{"formula": "triclinic Ga2Na4Se5", "sg": "P-1, triclinic", "xc": "ML-r²SCAN+rVV10", "valence-band hole effective mass [m0]": 1.74}
{"formula": "monoclinic C20H18Cr", "sg": "P2_1/c, monoclinic", "xc": "ML-r²SCAN+rVV10", "valence-band hole effective mass [m0]": 18.4}
{"formula": "monoclinic C6H8Cl2N2Pd", "sg": "P2/c, monoclinic", "xc": "ML-r²SCAN+rVV10", "valence-band hole effective mass [m0]": 6.2}
{"formula": "monoclinic BeO9Sr3Ta2", "sg": "C2/m, monoclinic", "xc": "ML-r²SCAN+U", "valence-band hole effective mass [m0]": 2.23}
{"formula": "cubic Br12Cs2Rb4ScY", "sg": "P2_13, cubic", "xc": "ML-r²SCAN+rVV10", "valence-band hole effective mass [m0]": 12.5}
{"formula": "triclinic C13H17BrOSe", "sg": "P-1, triclinic", "xc": "ML-r²SCAN+rVV10", "valence-band hole effective mass [m0]": 7.5}
{"formula": "tetragonal BeSb2Sr2", "sg": "I-42d, tetragonal", "xc": "ML-r²SCAN+rVV10", "valence-band hole effective mass [m0]": 0.34}
{"formula": "trigonal ordered Cs0.5K0.5SnSb", "sg": "P3m1, trigonal", "xc": "ML-r²SCAN+rVV10", "valence-band hole effective mass [m0]": 0.300}
{"formula": "orthorhombic Cs2F8NpRa", "sg": "Pmmm, orthorhombic", "xc": "ML-r2SCAN", "valence-band hole effective mass [m0]": 48}
{"formula": "monoclinic BrF3O4Sb4", "sg": "Pm, monoclinic", "xc": "ML-r²SCAN+rVV10", "valence-band hole effective mass [m0]": 1.78}
{"formula": "NaLiTlBr3", "sg": "P21/m", "xc": "ML-r²SCAN+rVV10", "valence-band hole effective mass [m0]": 2.21}
{"formula": "orthorhombic GeO4Rb2Zn", "sg": "Pca2_1, orthorhombic", "xc": "ML-r2SCAN", "valence-band hole effective mass [m0]": 8.5}
{"formula": "trigonal F6Rb2Zn", "sg": "P-3m1, trigonal", "xc": "ML-r2SCAN", "valence-band hole effective mass [m0]": 12.5}
{"formula": "monoclinic GeMn4S6", "sg": "Cc, monoclinic", "xc": "ML-r2SCAN", "valence-band hole effective mass [m0]": 2.57}
{"formula": "monoclinic AuLa3Li2O8Se", "sg": "C2/c, monoclinic", "xc": "ML-r2SCAN", "valence-band hole effective mass [m0]": 2.52}
{"formula": "rhombohedral Ga2H6Ra", "sg": "R3m, rhombohedral", "xc": "ML-r²SCAN+rVV10", "valence-band hole effective mass [m0]": 1.10}
{"formula": "monoclinic NaNbO6Si2", "sg": "C2/c, monoclinic", "xc": "ML-r²SCAN+U", "valence-band hole effective mass [m0]": 7.3}
{"formula": "tetragonal As2Cd2Mg", "sg": "P4_2/nmc, tetragonal", "xc": "ML-r²SCAN+rVV10", "valence-band hole effective mass [m0]": 0.46}
{"formula": "Na2ZnCoF6", "sg": "P21/c", "xc": "ML-r²SCAN+U", "valence-band hole effective mass [m0]": 14.0}
{"formula": "monoclinic Se6Sn2Te", "sg": "C2/m, monoclinic", "xc": "ML-r²SCAN+rVV10, without spin-orbit coupling, averaged at 300 K, over all directions", "average effective mass of holes [m0]": 0.52}
{"formula": "rhombohedral Au2BaO14P3SbSi", "sg": "R3c, rhombohedral", "xc": "ML-r2SCAN", "valence-band hole effective mass [m0]": 7.1}
{"formula": "BiHI2", "sg": "R3m", "xc": "ML-r²SCAN+rVV10", "valence-band hole effective mass [m0]": 1.19}
{"formula": "hexagonal Ba(BrO4)2·3H2O", "sg": "P6_3/m, hexagonal", "xc": "ML-r2SCAN", "valence-band hole effective mass [m0]": 10.9}
{"formula": "low-temperature argyrodite AsILi6S5", "xc": "ML-r2SCAN", "valence-band hole effective mass [m0]": 1.98}
{"formula": "triclinic Cs3PS7Sn", "sg": "P-1, triclinic", "xc": "ML-r²SCAN+rVV10", "valence-band hole effective mass [m0]": 7.3}
{"formula": "orthorhombic Ge4O19Sc4Sr5", "sg": "Pmm2, orthorhombic", "xc": "ML-r²SCAN, averaged at 300 K, over all directions", "average effective mass of holes [m0]": 2.56}
{"formula": "BiTiTaO6", "sg": "P-31c", "xc": "ML-r2SCAN", "valence-band hole effective mass [m0]": 0.52}
{"formula": "CaAlON", "sg": "Pca21", "xc": "ML-r2SCAN", "valence-band hole effective mass [m0]": 1.62}
{"formula": "trigonal O8P2PaRb", "sg": "P-3m1, trigonal", "xc": "ML-r2SCAN", "valence-band hole effective mass [m0]": 4.0}
{"formula": "orthorhombic Ca2IrO16RhZr4", "sg": "Cmmm, orthorhombic", "xc": "ML-r2SCAN", "valence-band hole effective mass [m0]": 2.96}
{"formula": "monoclinic Ni2PtRb2Se4", "sg": "Pm, monoclinic", "xc": "ML-r²SCAN+rVV10", "valence-band hole effective mass [m0]": 2.57}
{"formula": "orthorhombic AsIrSe", "sg": "Pmn2_1, orthorhombic", "xc": "ML-r2SCAN", "valence-band hole effective mass [m0]": 0.42}